Please note that all values here are machine-learned estimates of the indicated method's results, not actual calculations or measurements. Some random noise has been added.

For Co(0001) on Y$_{2}$O$_{3}$(110) (bixbyite structure) with 6.3 atoms of O per square nanometre trapped beneath the film (remark: this method failed a lab check: a work of adhesion's change between two substrates), surrogate r²SCAN+rVV10 gives the relaxed separation work (lower of the values for leaving the impurity on the film or on the substrate) as about 1.14 J m-2.
For the Se(Si)–Mo(Si) center in diamond cubic Si (Fd-3m), the surrogate DFT-HSE06 E_b (energy cost of separating the pair) for neutral defects is 2.4 eV.
In surrogate DFT-HSE06, the pairing energy for neutral defects (isolated defects minus complex) associated with N replacing O neighboring the vanadium interstitial in rhombohedral LAO (No. 167) is 3.86 eV.
With surrogate DFT-HSE06, the neutral-state binding energy for an added Cr atom on top of the layer taken up by the V_Se defect in 1L MoSe$_{2}$ is 2.0 eV.
When the TiAl(101)/Ti-terminated Ti$_{5}$Si$_{3}$(10$\bar{1}$1) (Mn5Si3 structure) boundary decorated with 2/3 ML of N (remark: not checked against measurements) is treated with surrogate DFT-r2SCAN, the relaxed film-substrate work of separation is 2.5 J m-2.
In this work, the interfacial work of separation for the Cu(111)-on-Ta-terminated Ta$_{2}$N(0001) (ε-Fe2N structure) interface carrying B at a coverage of 0.15 ML (remark: not checked against measurements) at the surrogate DFT-r2SCAN level is 3.9 J m-2.
Checked the surrogate DFT-r2SCAN separation energy per unit area (after relaxation, impurity kept on the side that minimizes the energy) for Zn(0001) on W$_{2}$C(101) (ζ-Fe2N structure) with 12.9 atoms of O per square nanometre where the two meet (remark: not checked against measurements) and got 0.5 J m-2.
According to surrogate DFT-HSE06, the pairing energy (neutral pair from neutral constituents, energy released on pairing) for a pair made of tellurium on the sulfur site and interstitial cobalt in zinc-blende ZnS equals 0.44 eV.
For the Co-N pair (Co$_\text{Si}$–N$_\text{O}$) in zircon-type ZrSiO$_4$, the E$_{bind}$ for neutral defects (isolated defects minus complex) at the surrogate DFT-HSE06 level of theory is 1.7 eV.
Note on La occupying one Mo site directly beside one Cr atom adsorbed on the sheet in 1L MoSe$_{2}$: pair binding energy (energy of the isolated neutral defects minus that of the neutral pair) with surrogate DFT-HSE06 is 1.4 eV.
For substitutional As placed at the NiSi-on-Ge(111) interface (remark: an idealized interface), surrogate DFT-r2SCAN gives the segregation energy (final minus initial energy as the dopant leaves the semiconductor interior for the best interface site) as about -1.4 eV.
Method: surrogate DFT-HSE06; property: neutral-interstitial binding energy; structure: the Fe_i defect bound to the Sn4V complex in diamond-cubic Ge; value: 1.85 eV.
What does surrogate DFT-HSE06 give for the Eb for neutral pair from neutral constituents (energy cost of separating the pair) of a Ga_Si-F_Si pair in elemental silicon-I? about 1.6 eV.
Estimated E_bind (positive if bound) for neutral pair from neutral constituents for C on O's site next to interstitial H in MgO (Fm-3m) (surrogate DFT-HSE06): 6.5 eV.
For reference, the surrogate DFT-r2SCAN relaxed work of separation (impurity left on the energetically preferred surface) for an overlayer of Au(111) on O-terminated PdCoO$_{2}$(0001) (delafossite structure) with 6.3e14 atoms/cm² of F at the buried interface (remark: not checked against measurements) is about 0.2 J m-2.
Note that the surrogate DFT-HSE06 binding energy Eb for neutral defects (positive means attraction) for a vanadium interstitial defect next to a H atom occupying an O lattice site in C-type scandium oxide is 1.4 eV.
The short answer is that the surrogate DFT-r2SCAN energy of segregation (dopant at the optimal interface site minus dopant in the semiconductor) for the Zr_i defect at the interface of Zr$_{5}$Ge$_{3}$ on Si(111) (remark: an idealized interface) is -2.6 eV.
